Estimated by a model fitted to DFT

{"formula": "zinc monoxide", "sg": "P6₃mc, No. 186", "case": "diffusion of zinc-site potassium via zinc vacancies, wurtzite, q = -3", "xc": "estimated r2SCAN meta-GGA", "migration barrier [eV]": 1.64}
{"formula": "anatase TiO2", "sg": "I41/amd", "case": "In on Ti's site next to interstitial Ti", "xc": "ML-estimated HSE06 hybrid DFT", "pair binding energy for Fermi energy at mid-gap (energy cost of separating the pair) [eV]": 0.62}